A fitted model's guesses (not calculations).

Q: What does ML-r2SCAN+rVV10 give for the (11-20) surface of Cd4ZnS5 (R3m)?
A: The ionization potential is 6.27 eV.

Task: estimate the ML-r²SCAN result for YAuO2 (P2/c) (remark: without LO-TO splitting).
Answer: top optical phonon 624 cm⁻¹